Compound; Method; Remark; Effective workfunction Φ_eff [eV]
interface between Rh₃Sb and a-ZrO₂; ML-r2SCAN meta-GGA; "a learned potential made the glass; this method failed a lab check"; 4.65
interface between YSr and a-HfSiO₄; ML-r2SCAN meta-GGA; "a learned potential made the glass; this method failed a lab check"; 3.63
interface between Tc₃Si and a-SiO₂; ML-r2SCAN meta-GGA; "a learned potential made the glass; this method failed a lab check"; 4.27
interface between crystalline Ru₃Zn and a-Al₂O₃; ML-r2SCAN meta-GGA; "a learned potential made the glass; this method failed a lab check"; 4.73
interface between Os₃Ti and a-ZrO₂, with 2 interfacial O atoms per nm²; ML-r2SCAN meta-GGA; "a learned potential made the glass; this method failed a lab check"; 4.33
Pd3Zn on amorphous HfSiO4; ML-r2SCAN meta-GGA; "a learned potential made the glass; this method failed a lab check"; 4.87
largely disordered Ba3Al on amorphous Al2O3; ML-r2SCAN meta-GGA; "a learned potential made the glass; this method failed a lab check"; 3.13
interface between IrRe and a-Al₂O₃; ML-r2SCAN meta-GGA; "a learned potential made the glass; this method failed a lab check"; 4.72
crystalline PtTa on amorphous ZrO2 with 7 O/nm² between them; ML-r2SCAN meta-GGA; "a learned potential made the glass; this method failed a lab check"; 4.56
interface between Ir₃La and a-SiO₂; ML-r2SCAN meta-GGA; "a learned potential made the glass; this method failed a lab check"; 3.45
interface between Au₃V and a-HfO₂; ML-r2SCAN meta-GGA; "a learned potential made the glass; this method failed a lab check"; 4.41
crystalline RhTa on amorphous Al2O3 with 2 O/nm² between them; ML-r2SCAN meta-GGA; "a learned potential made the glass; this method failed a lab check"; 4.34
crystalline Ta3WC4 on amorphous ZrO2; ML-r2SCAN meta-GGA; "a learned potential made the glass; this method failed a lab check"; 3.94
crystalline Ta3ZrN4 on amorphous Al2O3 with 4.5 O/nm² between them; ML-r2SCAN meta-GGA; "a learned potential made the glass; this method failed a lab check"; 4.78
interface between Pt₃In and a-HfO₂; ML-r2SCAN meta-GGA; "a learned potential made the glass; this method failed a lab check"; 4.72
interface between largely disordered Hf₃Be and a-ZrO₂, with 2 interfacial O atoms per nm²; ML-r2SCAN meta-GGA; "a learned potential made the glass; this method failed a lab check"; 3.56
interface between Mg₃Cd and a-HfO₂, with 4.5 interfacial O atoms per nm²; ML-r2SCAN meta-GGA; "a learned potential made the glass; this method failed a lab check"; 3.41
interface between Ni₃Al and a-Al₂O₃; ML-r2SCAN meta-GGA; "a learned potential made the glass; this method failed a lab check"; 4.26
W3Ir on amorphous Al2O3; ML-r2SCAN meta-GGA; "a learned potential made the glass; this method failed a lab check"; 4.26
interface between Re₃Mn and a-HfO₂; ML-r2SCAN meta-GGA; "a learned potential made the glass; this method failed a lab check"; 4.05
interface between Mo₃Mn and a-SiO₂; ML-r2SCAN meta-GGA; "a learned potential made the glass; this method failed a lab check"; 4.04
interface between AlBa and a-HfSiO₄, with 7 interfacial O atoms per nm²; ML-r2SCAN meta-GGA; "a learned potential made the glass; this method failed a lab check"; 3.57
interface between Al₃Ru and a-HfO₂; ML-r2SCAN meta-GGA; "a learned potential made the glass; this method failed a lab check"; 3.47
interface between GaMg and a-SiO₂; ML-r2SCAN meta-GGA; "a learned potential made the glass; this method failed a lab check"; 3.59
interface between largely disordered Zr₃Pt and a-SiO₂; ML-r2SCAN meta-GGA; "a learned potential made the glass; this method failed a lab check"; 3.58
interface between IrLa and a-ZrO₂, with 4.5 interfacial O atoms per nm²; ML-r2SCAN meta-GGA; "a learned potential made the glass; this method failed a lab check"; 3.59
interface between largely disordered WY and a-ZrO₂; ML-r2SCAN meta-GGA; "a learned potential made the glass; this method failed a lab check"; 3.51
Ta3Be on amorphous SiO2; ML-r2SCAN meta-GGA; "a learned potential made the glass; this method failed a lab check"; 4.04
interface between Sb₃Pd and a-SiO₂; ML-r2SCAN meta-GGA; "a learned potential made the glass; this method failed a lab check"; 4.39
Ir3Ni on amorphous Al2O3; ML-r2SCAN meta-GGA; "a learned potential made the glass; this method failed a lab check"; 4.89
interface between MgZr and a-HfO₂, with 2 interfacial O atoms per nm²; ML-r2SCAN meta-GGA; "a learned potential made the glass; this method failed a lab check"; 3.42
interface between Hf₃In and a-Al₂O₃, with 4.5 interfacial O atoms per nm²; ML-r2SCAN meta-GGA; "a learned potential made the glass; this method failed a lab check"; 3.73